At the ML-HSE06+SOC level, Ge/ZnS0.3125Se0.625Te0.0625 on In0.1875Al0.8125P(001) shows a predicted band gap of ZnS0.3125Se0.625Te0.0625 of 2.30 eV.

At the ML-HSE06+SOC level, the ZnTe/InP heterojunction on a (001) InP substrate shows a predicted band gap of InP of 1.40 eV.